Estimated by a model fitted to DFT

We ran estimated HSE on a nearest-neighbor C_{Ga}–S_{O} pair in monoclinic gallium oxide and found that its binding energy (positive if they attract) (between neutral defects) is 1.08 eV.
When a nearest-neighbor V_{Hf}–Fe_{i} pair in monoclinic hafnium oxide is calculated with ML-HSE, the binding energy (positive if they attract) (v_Hf(0) + Fe_i(+3) → v_Hf–Fe_i(+3)) is 2.56 eV.
We ran ML-estimated HSE on a nearest-neighbor Fe_{Zr}–Na_{i} pair in monoclinic ordered Hf0.5Zr0.5O2 [Pc, No. 7] (ordered mixed crystal) and found that its binding energy (positive if they attract) (Fe_Zr(-3) + Na_i(0) → Fe_Zr–Na_i(-3)) is 1.11 eV.
When a nearest-neighbor Al_{Si}–O_{N} pair in beta-silicon nitride is calculated with ML-estimated HSE, the binding energy (positive if they attract) (Al_Si(-1) + O_N(-1) → Al_Si–O_N(-2)) is -0.38 eV.
We ran surrogate HSE on a nearest-neighbor C_{O}–C_{Ti} pair in tetragonal strontium titanate [I4/mcm, No. 140] and found that its binding energy (positive if they attract) (C_O(-2) + C_Ti(0) → C_O–C_Ti(-2)) is 1.34 eV.
When a nearest-neighbor As_{O}–Zr_{Si} pair in sinoite (disilicon dinitride oxide) is calculated with surrogate HSE, the binding energy (positive if they attract) (As_O(+2) + Zr_Si(0) → As_O–Zr_Si(+2)) is 1.14 eV.
We ran ML-predicted HSE on a vacancy of W next to interstitial Be in 2H-WSe2 [P63/mmc] and found that its binding energy (positive if they attract) (v_W(-2) + Be_i(0) → v_W–Be_i(-2)) is 2.7 eV.
We ran ML-HSE on Ca on Al's site next to Lu on Al's site in wurtzite AlN [P63mc] and found that its binding energy (positive if they attract) (Ca_Al(-1) + Lu_Al(0) → Ca_Al–Lu_Al(-1)) is -0.07 eV.